These calculated values have been blurred a little, so none is exact

Calculations on the Ti-on-Hf substitution directly beside the Sr_Hf substitutional defect in baddeleyite-type HfO2 with approximate HSE06 (remark: the host may rearrange around Sr_Hf–Ti_Hf(+1); a lower state of Sr_Hf–Ti_Hf(+1) may be missing; the host may rearrange around Sr_Hf(+2)) yield an equilibrium binding energy at the host's own trapped hole's level of 0.64 eV.